Calculated results with some random noise added

According to approximate HSE06, Ti on the Al site beside a Hf_Al substitution in wurtzite AlN has a binding energy (positive if they attract) (Fermi level at the conduction band's bottom) of 0.66 eV.
At the approximate HSE06 level, a Na interstitial beside Zr on the Si site in α-quartz SiO2 in P3221 shows a binding energy when E_F lies at the valence band's top of 0.54 eV.
At the approximate HSE06 level, S on Si's site next to Sn on Si's site in c-Si shows a charge-conserving binding energy for S_Si(+2) + Sn_Si(0) → S_Si–Sn_Si(+2) of -0.05 eV.
According to approximate HSE06, substitutional Ge on the Si site as a nearest neighbour of Mg on the Si sublattice in β-Si3N4 has a pair binding energy (Ge_Si(0) + Mg_Si(0) → Ge_Si–Mg_Si(0)) of 0.1 eV.
According to approximate HSE06, arsenic in place of one gallium atom paired with magnesium in place of one gallium atom in zinc-blende GaAs in F-43m has a complex binding energy, As_Ga(+2) + Mg_Ga(-1) → As_Ga–Mg_Ga(+1) of 0.08 eV.
At the approximate HSE06 level, Cd at a site normally held by Ga next to the Zn-on-Ga substitution in wurtzite GaN shows a binding energy when E_F lies at the conduction band's bottom of -0.87 eV.
According to approximate HSE06, a complex of F on the O sublattice and F occupying one O site at nearest-neighbour separation in theta-Al2O3 has a reaction energy gain for F_O(+1) + F_O(+1) → F_O–F_O(+2) of -0.09 eV.
According to approximate HSE06, Al on Hf's site next to Al on Hf's site in polar orthorhombic HfO2 (remark: the host may rearrange around Al_Hf–Al_Hf(0)) has a E_B (neutral) of 1.94 eV.
At the approximate HSE06 level, C on the N sublattice immediately neighbouring substitutional O on the N site in orthorhombic Si2N2O (remark: C_N–O_N(0) has rearranged away from the named sites) shows a binding energy in the neutral charge state of 3.57 eV.
According to approximate HSE06, F on O's site next to a vacancy of O in hexagonal La2O3 has a defect-pair binding energy for F_O(+1) + v_O(+1) → F_O–v_O(+2) of 0.06 eV.
According to approximate HSE06, a complex of the F_i defect and one Nb atom in place of a host Zr atom at nearest-neighbour separation in monoclinic ZrO2 (remark: Nb_Zr–F_i can rearrange into a lower defect; F_i can rearrange into a lower defect) has a binding energy (positive if they attract) (Fermi level at the conduction band's bottom) of 0.02 eV.
According to approximate HSE06, one Mg atom in place of a host Hf atom directly beside the Y_Hf substitutional defect in HfZrO4 in Pc (an ordered alloy) (remark: Mg_Hf–Y_Hf can rearrange into a lower defect; the host may rearrange around Mg_Hf(+1); a lower state of Mg_Hf(+1) may be missing) has a stabilization energy of the pair in Mg_Hf(+1) + Y_Hf(-1) → Mg_Hf–Y_Hf(0) of 1 eV.